Estimates for ideal, clean interfaces

| Crystal | Functional | Remark | W$_{sep}$ [J/m2] |
|---|---|---|---|
| P63/mmc Mo2GaC(10-10) on I4/mmm OsAl2(001) | ML-predicted r2SCAN+rVV10 | this method failed a lab check: work of separation | 2.93 |
| film of Ba$_{4}$Sb$_{2}$O (001) on TbN (100) | ML-predicted r2SCAN+rVV10 | - | 0.5 |
| P-421c Pd4S(100) on Im-3m Fe(100) | ML-predicted r2SCAN+rVV10 | - | 3.27 |
| P63/mmc Mg(10-11) on R-3m KLaO2(10-14) | ML-predicted r2SCAN+rVV10 | this method failed a lab check: work of separation | 0.5 |
| film of cubic TaN (100) on CuAlSe$_{2}$ (110) | ML-predicted r2SCAN+rVV10 | this method failed a lab check: work of separation | 1.06 |
| P2/c GdTaO4(010) on I-42d CaGeN2(110) | ML-predicted r2SCAN+rVV10 | - | 1.56 |
| film of Cu$_{2}$HgSiTe$_{4}$ (001) on Li$_{3}$NbO$_{4}$ (100) | ML-predicted r2SCAN+rVV10 | - | 0.49 |
| film of PtIn$_{2}$ (111) on ZrTe$_{3}$ (001) | ML-predicted r2SCAN+rVV10 | - | 0.8 |
| film of KI (100) on CaCN$_{2}$ (01$\bar{1}$2) | ML-predicted r2SCAN+rVV10 | - | 0.26 |
| film of LaMg (111) on WTe$_{2}$ (001) | ML-predicted r2SCAN+rVV10 | - | 1.28 |
| film of Sr$_{2}$Nb$_{2}$O$_{7}$ (010) on ZnF$_{2}$ (100) | ML-predicted r2SCAN+rVV10 | - | 0.76 |
| film of RuAl (100) on Rh (111) | ML-predicted r2SCAN+rVV10 | - | 4.87 |
| I4/mmm Hf3Te2(001) on P63/mmc Zn(10-10) | ML-predicted r2SCAN+rVV10 | - | 0.5 |
| P21/m TiS3(001) on R-3m RbLuO2(10-14) | ML-predicted r2SCAN+rVV10 | - | 0.5 |
| film of V$_{5}$Si$_{3}$ (110) on PbTe (110) | ML-predicted r2SCAN+rVV10 | this method failed a lab check: work of separation | 2.15 |
| Hf (0001)/VSi$_{2}$ (11$\bar{2}$1) interface | ML-predicted r2SCAN+rVV10 | this method has passed no lab check, and failed one on pairs that react | 4.15 |